Pt$_3$Cu$_4$Au intermetallic [I4/mmm], (411) surface / ML-RPBE / RPBE-calculated sulfur adsorption energy ΔE_S*: -1.26 eV
Si$_{15}$As$_9$Te$_{76}$ glass / ML-r2SCAN+D3 (remark: a learned potential made the glass) / energy of formation: 0.07 eV atom⁻¹
BiAlO$_3$ (bismuth aluminum oxide) [R3c], Al-site Sb (SbAl) / ML-DFT-HSE06 (remark: further charges may be stable) / (+1/0) defect level above the top of the valence band: 3.50 eV
body-centered cubic tantalum, dilute solid solution of tellurium / ML-DFT-r2SCAN / heat of solution ΔH$_{sol}$ from the pure element: 0.18 eV
Ca4Al6WO16 [I-4] / ML-DFT-r2SCAN / predicted energy gap: 4.60 eV
Re$_3$Lu on ZrO$_2$ / ML-DFT-r2SCAN (remark: a learned potential made the glass) / rigid work of separation: 3.73 J/m^2
Ru$_7$Rh$_7$N$_6$ (ruthenium rhodium nitride) [P$\bar{3}$], (0001) surface / ML-DFT-r2SCAN / surface energy per unit area: 1.57 J/m^2
PtS-type platinum(II) oxide / ML-DFT-r2SCAN (remark: without LO-TO splitting) / highest optical phonon frequency at Γ: 646 cm-1
VMo$_2$Si (vanadium molybdenum silicide) [Ama2], (110) surface / ML-RPBE / ΔE_OH* (RPBE): -1.24 eV
Hf$_3$Sc$_2$CdN$_2$ (hafnium scandium cadmium nitride) [P$\bar{6}$2m], neutral Cd vacancy (VCd), Cd-rich conditions / ML-DFT-r2SCAN / formation energy: 2.22 eV
Sb$_{53}$Ga$_{17}$Se$_{30}$ glass / ML-r2SCAN+rVV10 (remark: a learned potential made the glass) / formation energy E$_f$: -0.15 eV atom⁻¹
BaSrP2O7 [Pnma] / ML-PBEsol+U (remark: without LO-TO splitting) / highest optical phonon frequency at Γ: 1179 cm-1
ThSiC$_2$ [Cmce], (110) surface / ML-DFT-r2SCAN / IP: 3.51 eV
F-43m ScAuSn(110) on F-43m BN(100) / ML-r2SCAN+rVV10 (remark: this method failed a lab check) / work per unit area to separate the interface into two free surfaces: 2.37 J/m^2
Ca3RhGa3 [Imm2], (010) surface / ML-DFT-r2SCAN / WF: 2.60 eV
Fe$_5$Zn intermetallic [Cmmm] / ML-DFT-r2SCAN / unscreened plasma frequency: 5.67 eV
strontium [P6$_3$/mmc], dilute solid solution of tin / ML-DFT-r2SCAN / heat of solution ΔH$_{sol}$ from the pure element: -1.34 eV
C$_{13}$Na$_9$ClO [R$\bar{3}$m] / ML-r2SCAN+rVV10 / predicted energy gap: 0.99 eV
amorphous Ca72Te21P7 oxide / ML-DFT-r2SCAN (remark: a learned potential made the glass) / zero-frequency dielectric constant: 13.4
Ni$_3$Sn$_4$/AlGaSb$_2$ (110) Schottky contact / ML-r2SCAN with HSE06 band edges (remark: this method failed a lab check) / Schottky barrier to the conduction band: 0.48 eV
Ge3P4 [P21/m] / ML-DFT-r2SCAN / ion-clamped dielectric constant (r²SCAN): 12.9
BiMgVO5 [P21/c], Si on V's site / ML-DFT-HSE06 (remark: further charges may be stable) / (0/-1) defect level above the top of the valence band: 0.75 eV
Pt$_2$Si/ZnS (110) Schottky contact / ML-DFT-r2SCAN / interfacial energy σ: 1.29 J/m^2
BaAu$_2$Se$_2$ (barium gold selenide) [I4$_1$/amd] / ML-r2SCAN+rVV10 / directionally averaged lattice thermal conductivity κ$_l$ at room temperature for a monoisotopic composition (Peierls–Boltzmann equation, r2SCAN): 1.10 W m⁻¹ K⁻¹
Ge$_{57}$Te$_{26}$Se$_{17}$ glass / ML-r2SCAN+rVV10 (remark: a learned potential made the glass) / E: 36.3 GPa
Sr3SeF3 [P-1] / ML-DFT-r2SCAN / effective mass of a hole (m*$_h$): 3.7 m0
NiGaSb [F-43m], neutral Ni vacancy, Ni-rich / ML-DFT-r2SCAN / formation energy: 0.60 eV
interface of Hg$_{0.4375}$Zn$_{0.0625}$Cd$_{0.5}$Te with Zn$_{0.8125}$Mg$_{0.1875}$Te grown on GaSb(001) / ML-HSE06 with spin–orbit coupling (remark: this method failed a lab check) / barrier height for holes going from Hg$_{0.4375}$Zn$_{0.0625}$Cd$_{0.5}$Te to Zn$_{0.8125}$Mg$_{0.1875}$Te: 0.52 eV
CGe$_3$O$_8$ [Immm] / ML-DFT-r2SCAN / low-frequency dielectric constant: 12.3
W/H-terminated diamond (001) Schottky contact / ML-DFT-r2SCAN / interfacial energy σ: 3.88 J/m^2
Y$_{10}$Al$_4$Co$_{39}$CuIr$_2$ [R$\bar{3}$m] / ML-DFT-r2SCAN / predicted energy gap: 0.00 eV
Ti$_4$VGe$_3$ (titanium vanadium germanide) [I4/mcm] / ML-DFT-r2SCAN / E$_{form}$: -0.68 eV atom⁻¹